At the ML-r²SCAN+U level, Ag3F8Mn (space group C222) shows an E_f of -1.77 eV/atom.